Approximate values from a learned model for possibly hypothetical materials (not first-principles results).

At the ML-r²SCAN level, the (101) facet of InGa<sub>3</sub>Ag<sub>2</sub>Te<sub>4</sub>S<sub>3</sub> (P2, No. 3) shows an E<sub>surf</sub> of 0.32 J m-2.